The following values are all machine-learning estimates of the named functional's results, rather than calculations or measurements. Some random noise has been added.

For the binding energy (positive if they attract) (between neutral defects) for Mo in an interstitial position complexed with Ag in an interstitial position in cubic boron arsenide, the estimated HSE06 value is 1.2 eV.
The estimated HSE06 number for the pairing energy (positive = bound) for neutral defects of the complex formed by interstitial Na and interstitial Mo in cubic CaF2 is 0.1 eV.
Evaluating the pair binding energy (neutral defects, energy cost of separating the pair) for H on P's site next to interstitial Cl in zinc-blende InP (F-43m) with estimated HSE06 gives 3.28 eV.
Estimated HSE06 puts the E_b (isolated defects minus complex) for neutral pair from neutral constituents for a Pd–Ca defect pair (Pd_i–Ca_Be) in bromellite (BeO) at 0.8 eV.
System: a single Sc atom replacing Mo and one Sb atom in place of a host S atom side by side in 1L-MoS2; functional: estimated HSE06; binding energy (drop in energy from two distant neutral defects to one neutral pair): 0.4 eV.
If estimated HSE06 is used for interstitial Cu next to interstitial W in cubic Sc2O3 (Ia-3), the resulting binding energy (positive if they attract) (between neutral defects) is about 0.7 eV.
